According to ML-r2SCAN+rVV10 with HSE06 band edges, F-43m ZnS (110) with a Pnma PrScO3 (001) overlayer (remark: 4f levels left out) has an Ev(PrScO3) - Ev(ZnS) of -1.2 eV. According to ML-PBEsol+U, Ni2LiP3O10 [P2_1/m] has a static dielectric constant ε0 of 7. According to ML-r2SCAN+rVV10, amorphous Pt62La15Zr13W10 oxide (remark: a learned potential made the glass) has a dens. of 7.2 g/cm^3. According to ML-r2SCAN+rVV10, glassy Si0.82B0.14Ge0.04O1.93 (remark: a learned potential made the glass) has an E of 57 GPa. According to ML-DFT-r2SCAN, an amorphous SiO2/HfO2 stack with an oxide layer whose cations are 75% molybdenum and 25% beryllium (remark: a learned potential made the glass; this method failed a lab check; the HfO2 is largely crystalline) has a ΔVth of -0.12 V. According to ML-r2SCAN+rVV10, La3AlGe3 [Imm2] has a formation energy of -0.9 eV per atom. At the ML-DFT-r2SCAN level, Zn4Au5Ba2 [Immm] shows a plasma energy of 4.1 eV. According to ML-r2SCAN and r2SCAN+rVV10, In2ZnSe2S2 [P1] has an electronic dielectric constant of 6.2. At the ML-r2SCAN+rVV10 level, AgRaFrGeS4 [P-42_1m] shows a bulk modulus K of 35 GPa. According to ML-DFT-r2SCAN, Mo2SiO6 [P-3] has a formation energy of -2.3 eV per atom. At the ML-r2SCAN+rVV10 level, the (100) Cu2SrSiS4 surface [I222] shows a valence band maximum below the vacuum level of 5.3 eV. According to ML-DFT-r2SCAN, the (001) Ag2Np3Ca6F9 surface [P2/m] has a workfunction of 2.6 eV.